Learned estimates of DFT results

When CsSiAsTe (C2/c) (at 300 K) is calculated with ML-DFT-r2SCAN, the CV is 1.07 MJ/(m³ K).
When Ga2GeTe (I-42d) (at 300 K) is calculated with ML-DFT-r2SCAN, the CV is 1.48 MJ/(m³ K).
We ran ML-DFT-r2SCAN on Sr2VN3 (C2/c) (at a temperature of 300 K) and found that its CV is 2.03 MJ/(m³ K).
When Y2Si2SnAs3P10 (C2/m) (at a temperature of 300 K) is calculated with ML-r²SCAN+rVV10, the CV is 1.66 MJ/(m³ K).
When Ba2UO2(AsO4)2 (C2/m) (at a temperature of 300 K) is calculated with ML-DFT-r2SCAN, the CV is 1.87 MJ/(m³ K).
We ran ML-DFT-r2SCAN on Zn2BiVO6 (Cmc21) (at 300 K) and found that its CV is 2.42 MJ/(m³ K).
When Tl3BO3 (thallium(I) orthoborate) (P6_3/m) (at a temperature of 300 K) is calculated with ML-DFT-r2SCAN, the CV is 1.71 MJ/(m³ K).
We ran ML-DFT-r2SCAN on Sr4PtSe6 (R-3c) (at a temperature of 300 K) and found that its CV is 1.49 MJ/(m³ K).
When CaMg2CrN4 (Pmn21) (at 300 K) is calculated with ML-r²SCAN+rVV10, the CV is 2.29 MJ/(m³ K).
When Pr(SO4)F (P21/c) (at 300 K) is calculated with ML-DFT-r2SCAN, the CV is 2.16 MJ/(m³ K).
When ordered Ba0.8Sr0.2HfO3 (R-3m) (at a temperature of 300 K) is calculated with ML-DFT-r2SCAN, the CV is 2.39 MJ/(m³ K).
When SrPd4As6 (C2/c) (at a temperature of 300 K) is calculated with ML-DFT-r2SCAN, the CV is 2.00 MJ/(m³ K).